Input parameters for La3Ge3Bi4: ML-estimated bulk modulus B = 69 GPa